Neural-network predictions for materials that may not exist (not simulated directly).

Nb₂Te₅(023) slab in Cmcm; an ML model of the study of adsorption in HSE06 (starting from r²SCAN's structures); adsorption energy E_ads of CO calculated with the HSE06 hybrid functional: -0.39 eV
BPd₆Pt₈Rh(103) slab in Immm; an ML model of the study of adsorption in HSE06+D4 (starting from r²SCAN's structures); energy of adsorption of hydrogen from D4-corrected HSE06: -0.88 eV
Pb₂Ru₂La(100) slab in P4/nmm; an ML model of the study of adsorption in HSE06+D4 (starting from r²SCAN's structures); energy of adsorption of hydrogen from D4-corrected HSE06: -0.87 eV
BiBa₂KO₅(123) slab in Immm; an ML model of the study of adsorption in HSE06 (starting from r²SCAN's structures); adsorption energy E_ads of NH₃ calculated with the HSE06 hybrid functional: -1.02 eV